Within ML-HSE06 on a learned potential's paths, migration of the zinc vacancy in tetragonal ZnMgSe2 (space group No. 122) (ion charge: 2, path: the easiest) is found to have an Em of 1.0 eV.

Diffusion of interstitial copper in orthorhombic BaCuScS2Se (space group No. 63) (ion charge: 1, path: the easiest) was studied in ML-HSE06 on a learned potential's paths, where its Em equals 0.4 eV.

Migration of the silicon vacancy in tetragonal Be2Si6Sn2C (space group No. 115) (path: the easiest) was studied in ML-r2SCAN on a learned potential's paths, where its Em equals 1.0 eV.

Within ML-r2SCAN on a learned potential's paths, diffusion of interstitial magnesium in monoclinic Mg2H3 (space group No. 12) (ion charge: 2, path: the easiest) is found to have an Em of 0.5 eV.